Surrogate-model predictions

crystal, space group, case, method, remark, transition level above valence band (+2/+1) [eV]
monoclinic HfO2, P21/c, substitutional Ta on the Hf site and an extra Ni atom between lattice sites side by side, estimated HSE06, shallow levels aren't counted, 2.91